Machine-learning estimates, not calculations

Within ML-predicted HSE06 hybrid DFT, a Hf–S defect pair (Hf_Si–S_O) in zircon-type ZrSiO4 (remark: shallow levels aren't counted) is found to have an ε(2+/0) − E_v of 1.93 eV.

A Br–F defect pair (Br_O–F_i) in A-lanthana was studied in estimated HSE06 hybrid DFT (remark: shallow levels aren't counted), where its ε(0/2-) − E_v equals 4.77 eV.

Within ML-estimated HSE06 hybrid DFT, a Lu–vacancy defect pair (Lu_Hf–V_Hf) in monoclinic hafnia (remark: shallow levels aren't counted) is found to have an ε(3-/5-) − E_v of 2.39 eV.

A Cl–C defect pair (Cl_C–C_i) in diamond (carbon) was studied in surrogate HSE06 hybrid DFT (remark: shallow levels aren't counted), where its ε(0/-) − E_v equals 3.94 eV.

An As–Mg defect pair (As_In–Mg_In) in zinc-blende indium(III) phosphide was studied in estimated HSE06 hybrid DFT (remark: shallow levels aren't counted), where its ε(0/-) − E_v equals 1.15 eV.

Within ML-HSE06 hybrid DFT, a N–C defect pair (N_O–C_i) in rock-salt magnesia (remark: shallow levels aren't counted) is found to have an ε(0/-) − E_v of 4.35 eV.

Cd on B's site next to Na on B's site in cubic BAs in F-43m was studied in estimated HSE06 hybrid DFT (remark: shallow levels aren't counted), where its ε(+/0) − E_v equals 0.17 eV.

A vacancy–K defect pair (V_Si–K_i) in diamond cubic silicon in No. 227 was studied in ML-HSE06 hybrid DFT (remark: shallow levels aren't counted), where its ε(0/-) − E_v equals 0.69 eV.

A Ca–Te defect pair (Ca_Sn–Te_O) in tetragonal rutile stannic oxide was studied in ML-predicted HSE06 hybrid DFT (remark: shallow levels aren't counted), where its ε(2+/0) − E_v equals 1.69 eV.

A Mg–vacancy defect pair (Mg_Zr–V_Zr) in m-zirconium dioxide was studied in ML-HSE06 hybrid DFT (remark: shallow levels aren't counted), where its ε(0/2-) − E_v equals 1.63 eV.

Within estimated HSE06 hybrid DFT, Se on O's site next to interstitial Na in alpha-quartz GeO2 in P3121 (remark: shallow levels aren't counted) is found to have an ε(2+/+) − E_v of 0.91 eV.

Within estimated HSE06 hybrid DFT, a C–Mn defect pair (C_i–Mn_i) in ceria (cerium dioxide) in No. 225 (remark: shallow levels aren't counted) is found to have an ε(3+/+) − E_v of 2.27 eV.

Within ML-predicted HSE06 hybrid DFT, an Al–S defect pair (Al_Si–S_O) in sinoite (disilicon dinitride oxide) (remark: shallow levels aren't counted) is found to have an ε(+/0) − E_v of 1.23 eV.

Within ML-HSE06 hybrid DFT, a Zn–H defect pair (Zn_Si–H_i) in alpha-quartz silicon dioxide (remark: shallow levels aren't counted) is found to have an ε(+/0) − E_v of 0.74 eV.

Within ML-predicted HSE06 hybrid DFT, a P–vacancy defect pair (P_O–V_O) in cubic yttria in No. 206 (remark: shallow levels aren't counted) is found to have an ε(-/2-) − E_v of 5.58 eV.

Al on Zr's site next to a vacancy of O in HfZrO4 in Pc (an ordered alloy) was studied in ML-predicted HSE06 hybrid DFT (remark: shallow levels aren't counted), where its ε(+/0) − E_v equals 4.22 eV.